Estimates for ideal, clean interfaces

L12 VIr₃(111) deposited on MoSi2-type TaNi₂(112) / ML-estimated r2SCAN+rVV10 / interface separation energy 4.93 J/m²
rhombohedral MgPSe₃(0001) deposited on rhombohedral Ge₄As₂Te₇(0001) / ML-estimated r2SCAN+rVV10 / interface separation energy 0.23 J/m²